Values estimated by a neural network for real and hypothetical materials (not calculations)

crystal	symmetry	functional	interband ε2 (1.25 eV)
Y₂₄NbVSb₆	#47	ML-r2SCAN	27.1
CaMg₅In₇	#44	ML-r2SCAN	46.3
NbNi4Mg5	P4/mmm	ML-r2SCAN	25.9
Zr₄Sc₈Ga₃Ru₁₃	#190	ML-r2SCAN	27.5
SrRuRh2Si4	R-3m	ML-r2SCAN	17.5
HfRhIrIn	#216	ML-r2SCAN	17.4
Sc₂PdGa₆	#55	ML-r2SCAN	38.9
Ca₂RhAg₆	#164	ML-r2SCAN	28.5
Sb₃Te₂S	#164	ML-r2SCAN+rVV10	18.9
Y2Be4Ga6Ni8Ge3	P4/mbm	ML-r2SCAN	25.9
Y₂Ni₄AuAs₃	#115	ML-r2SCAN+rVV10	20.7
ScCu₅Al₂	#123	ML-r2SCAN	29.7